Surrogate-model predictions

At the ML-estimated r2SCAN+rVV10 level, Nb5N6(10-10) (P63/mcm)/LuIr2(100) (Fd-3m) shows a work of separation of 4.3 J/m².
At the ML-estimated r2SCAN+rVV10 level, Sr2Ru3O10(10-1) (C2/m)/Ca3WO6(001) (P21/c) (remark: this method failed a lab check: work of separation) shows a work of separation of 1.6 J/m².
At the ML-estimated r2SCAN+rVV10 level, MoSi-terminated Mo3Si(001) covered by Ir(001) (remark: this method has passed no lab check, and failed one on pairs that react) shows a work of separation of 5.4 J/m².
At the ML-estimated r2SCAN+rVV10 level, Pb(111) (Fm-3m)/RuAl(111) (Pm-3m) shows a work of separation of 2.9 J/m².
According to ML-estimated r2SCAN+rVV10, PdCoO2(01-12) (R-3m)/Cr3Si(111) (Pm-3n) has a work of separation of 3.6 J/m².
At the ML-estimated r2SCAN+rVV10 level, Mn5Ge3(10-10) (P63/mcm)/Bi2Ir2O7(100) (Fd-3m) shows a work of separation of 2.2 J/m².
According to ML-estimated r2SCAN+rVV10, W(100) (Im-3m)/CaBr2(100) (Pnnm) (remark: this method failed a lab check: work of separation) has a work of separation of 0.8 J/m².
At the ML-estimated r2SCAN+rVV10 level, R-3m RbYS2(0001) on P63mc CdS(10-10) shows a work of separation of 0.3 J/m².
At the ML-estimated r2SCAN+rVV10 level, YGe3(021) (Cmcm)/ZrS(001) (P4/nmm) shows a work of separation of 0.8 J/m².
According to ML-estimated r2SCAN+rVV10, W2C(111) (Pbcn)/ScGe(001) (Cmcm) has a work of separation of 3.3 J/m².
At the ML-estimated r2SCAN+rVV10 level, RuO2(110) (P42/mnm)/BN(0001) (P63/mmc) (remark: this method failed a lab check: work of separation) shows a work of separation of 0.5 J/m².
At the ML-estimated r2SCAN+rVV10 level, Ti-terminated Ti2SnC(0001) covered by Sn(100) (remark: this method has passed no lab check, and failed one on pairs that react) shows a work of separation of 3.4 J/m².
According to ML-estimated r2SCAN+rVV10, SrCaGe(001) (Pnma)/Sm2O2Se(01-11) (P-3m1) has a work of separation of 0.9 J/m².
According to ML-estimated r2SCAN+rVV10, Hf2Ge(211) (I4/mcm)/PtCoO2(01-12) (R-3m) has a work of separation of 3.5 J/m².
At the ML-estimated r2SCAN+rVV10 level, Co2MnGe(100) (Fm-3m)/VB(001) (Cmcm) shows a work of separation of 5.5 J/m².
At the ML-estimated r2SCAN+rVV10 level, MnIr(112) (P4/mmm)/K2PdCl4(111) (P4/mmm) (remark: this method failed a lab check: work of separation) shows a work of separation of 1.7 J/m².